Surrogate-model predictions

Formula, Space group, System, Method, Defect-pair binding energy for Mg_Si(+1) + Sb_C(+1) → Mg_Si–Sb_C(+2) [eV]
4H-SiC, P63mc, Mg on Si's site next to Sb on C's site, estimated HSE06, 1.75